{"formula": "KScSe2", "sg": "R-3m", "xc": "ML-r²SCAN", "mean κ_lat at room temperature with no phonon–isotope scattering (r2SCAN phonon BTE) [W/(m·K)]": 4.3}
{"formula": "CaSi2O5", "sg": "Pnma", "case": "temperature: 300", "xc": "ML-r²SCAN", "mean κ_lat at room temperature with no phonon–isotope scattering (r2SCAN phonon BTE) [W/(m·K)]": 4.5}